Q: What does ML-HSE06 give for Mg8AlIn7AgAu7 (P312)?
A: The estimated band gap is 0.00 eV.

Q: What does ML-HSE06 give for Ba7Ca7Mg7Si3P18 (Cmc2_1)?
A: The estimated band gap is 1.37 eV.

Task: estimate the ML-HSE06 result for γ-lithium phosphate.
Answer: estimated band gap 7.90 eV

Task: estimate the ML-HSE06 result for Fe3CrGe2(PO4)6 (R3).
Answer: estimated band gap 1.98 eV

Task: estimate the ML-HSE06 result for La15Sc8AgSn12 (C2/m).
Answer: estimated band gap 0.00 eV

Q: What does ML-HSE06 give for Rb2Y2ZrS6 (C2/m)?
A: The estimated band gap is 2.89 eV.

Task: estimate the ML-HSE06 result for BaSrTiS4 (P2_1).
Answer: estimated band gap 2.99 eV

Task: estimate the ML-HSE06 result for Zn2Al2Se5 (Cmc21).
Answer: estimated band gap 2.73 eV

Q: What does ML-HSEsol give for Ca5Cd12GaSb12 (P-31m)?
A: The estimated band gap is 0.00 eV.

Task: estimate the ML-HSE06 result for Ti10Ir4W3 (P1).
Answer: estimated band gap 0.00 eV

Task: estimate the ML-HSE06 result for Ba3GaTa2NbO12 (C2/m).
Answer: estimated band gap 4.31 eV

Q: What does ML-HSE06 give for Li2CeN2 (P-3m1)?
A: The estimated band gap is 2.69 eV.